These calculated values have been blurred a little, so none is exact

formula; space group; case; method; result
4H-SiC; -; C_Si-Ga_Si complex; approximate HSE06; complex binding energy with E_F at the valence band's top 0.48 eV
θ-Al2O3; C2/m; N on the O sublattice and the H_i defect side by side; approximate HSE06; fixed-charge binding energy for N_O(-1) + H_i(+1) → N_O–H_i(0) 1.81 eV
baddeleyite-type HfO2; -; single Cu interstitial and Al occupying one Hf site on neighbouring sites; approximate HSE06; association energy for Al_Hf(0) + Cu_i(+3) → Al_Hf–Cu_i(+3) 1.56 eV
diamond cubic Si; Fd-3m; F_i interstitial beside Pt substituting for Si; approximate HSE06; thermodynamic +1/0 level above the valence band 0.94 eV